Learned estimates of DFT results for known or invented materials.

When La₈PtIn₂ (Immm, No. 71) is calculated with ML-r²SCAN, the ε_2^inter(1.5 eV) is 31.4.
When ZrTi₂Co (P4₂/mmc, No. 131) is calculated with ML-r²SCAN, the ε_2^inter(1.5 eV) is 37.6.
When Sr₄InGa (Fmmm, No. 69) is calculated with ML-r²SCAN, the ε_2^inter(1.5 eV) is 15.6.
We ran ML-r²SCAN on Co₅Ni₄B (P4/m, No. 83) and found that its ε_2^inter(1.5 eV) is 32.1.
We ran ML-r²SCAN on La₃Rh₉Sn₃Si₂ (P-62m, No. 189) and found that its ε_2^inter(1.5 eV) is 25.6.
We ran ML-r²SCAN on V₄CuSnC₂ (P-6m2, No. 187) and found that its ε_2^inter(1.5 eV) is 27.6.
When Sc2ZrGa2 (C2/m) is calculated with ML-r²SCAN, the ε_2^inter(1.5 eV) is 22.5.
We ran ML-r2SCAN+rVV10 on La₁₂Sb₈TePd₂Rh (R-3m, No. 166) and found that its ε_2^inter(1.5 eV) is 9.4.
We ran ML-r²SCAN on ScCr₅Ta₄ (P4/mmm, No. 123) and found that its ε_2^inter(1.5 eV) is 20.4.
We ran ML-r²SCAN on DyCu₂Ga₃ (Immm, No. 71) and found that its ε_2^inter(1.5 eV) is 34.5.
When Ca₃Ga₂In₃ (C2/m, No. 12) is calculated with ML-r²SCAN, the ε_2^inter(1.5 eV) is 27.3.
We ran ML-r²SCAN on Ge3RhZnRuAl3 (P-6) and found that its ε_2^inter(1.5 eV) is 22.5.
We ran ML-r²SCAN on Ti2Cu3Al3 (Pmmm) and found that its ε_2^inter(1.5 eV) is 17.5.
We ran ML-r²SCAN on Sr2CaZn (I4/mmm) and found that its ε_2^inter(1.5 eV) is 11.8.
We ran ML-r²SCAN on Ag₃Al₃Zn₂ (Cmcm, No. 63) and found that its ε_2^inter(1.5 eV) is 40.2.
When LiSnSe (Pnma, No. 62) is calculated with ML-r2SCAN+rVV10, the ε_2^inter(1.5 eV) is 6.6.
We ran ML-r2SCAN+rVV10 on CuZnTe₂ (P-4m2, No. 115) and found that its ε_2^inter(1.5 eV) is 1.70.
When Mo₂Cu (I4/mcm, No. 140) is calculated with ML-r²SCAN, the ε_2^inter(1.5 eV) is 40.2.
When BaYMo4Ru (Cm) is calculated with ML-r²SCAN, the ε_2^inter(1.5 eV) is 31.2.
We ran ML-r²SCAN on MgScPd (P4/nmm, No. 129) and found that its ε_2^inter(1.5 eV) is 22.4.
When La₁₂SbTe₆AsS₄ (P2₁/m, No. 11) is calculated with ML-r2SCAN+rVV10, the ε_2^inter(1.5 eV) is 4.12.
We ran ML-r²SCAN on Ba₂Pt₉In (Cmmm, No. 65) and found that its ε_2^inter(1.5 eV) is 31.1.
When ZrPd₉Au₂ (P4/mmm, No. 123) is calculated with ML-r²SCAN, the ε_2^inter(1.5 eV) is 26.5.
When LaGaPbGe (Pmmm, No. 47) is calculated with ML-r²SCAN, the ε_2^inter(1.5 eV) is 30.9.
We ran ML-r2SCAN+rVV10 on PdCoTe₄ (C2/c, No. 15) and found that its ε_2^inter(1.5 eV) is 27.3.
When AgAu14Sn (P4/mmm) is calculated with ML-r²SCAN, the ε_2^inter(1.5 eV) is 8.2.
When Y₆Si₂Ag₈Ge₃Pt₃ (P4mm, No. 99) is calculated with ML-r²SCAN, the ε_2^inter(1.5 eV) is 17.9.
We ran ML-r²SCAN on Ca₃MgZn₃ (P2₁/m, No. 11) and found that its ε_2^inter(1.5 eV) is 15.7.
When CaNiRh₂C (P4/mmm, No. 123) is calculated with ML-r²SCAN, the ε_2^inter(1.5 eV) is 32.6.
We ran ML-r²SCAN on LaFe₂As₃ (Pnma, No. 62) and found that its ε_2^inter(1.5 eV) is 22.5.
We ran ML-r²SCAN on Ta4AlC2As (P-6m2) and found that its ε_2^inter(1.5 eV) is 23.9.
We ran ML-r2SCAN+rVV10 on Sn₃SiSe₈ (R-3m, No. 166) and found that its ε_2^inter(1.5 eV) is 3.07.